Estimates, from a fitted model

Columns: ML-estimated incompressibility [GPa]; ML-estimated Debye temperature [K]; ML-estimated Youngs modulus [GPa]; ML-estimated thermal conductivity [W m⁻¹ K⁻¹]
Mo2Si | 245 540 330 20
Cr3Re | 254 480 330 19
Na2Ca2CoNi4F17 | 76 430 80 2.1
LaAs12Ir4 (Im-3) | 143 320 190 4.7
Zn0.33Be0.67Te | 58 290 80 13
Ta13S2 | 217 240 220 2.1
Ga2MoO6 | 179 570 230 6.2
Be4Ti2O7(OH)2 | 86 680 170 5.4
Gd2Dy2Ga2S9 | 74 290 90 1.2
Ba3MoTa0.2Nb0.8O8.5 | 70 320 100 1.1
dilithium disulfide (LiS) | 31.8 400 50 2.5
BiV3O9 | 61 340 77 1.6
Ti2AlC0.7N0.3 | 150 700 280 30
YTa3O9 | 171 470 230 2.4
rubidium triiodide (RbI3) | 6.3 91 10 0.46
Ir4Rh | 331 420 504 130
ReBi3O8 | 59 250 90 1.2
ordered Zn0.5Mg0.5SiO3 | 129 650 190 4.9
VNO | 119 540 160 10
Ti4AlO3 | 186 610 240 6.0
Ba24Ge136 (Fd-3m) | 55 260 70 4.6
Cr(TaO3)3 | 174 460 240 2.8
In2GaN3 (C2/c) | 146 440 180 31
Ga2Cl3 | 12.3 160 17 1.4
Sb2Te2.7Se0.3 | 37.8 170 48 1.0
CaMn3Sb2O10 | 161 520 200 2.7
CrOF | 126 560 180 8
B0.4Al0.6S | 37.1 390 71 13
Ba8N | 8.9 92 10 0.8
Ga0.2156In0.3234Sb3Te4 | 35.3 170 47 0.69
SbSN (I-42d) | 25.9 230 43 4.9
Al0.25B0.75 | 166 900 280 110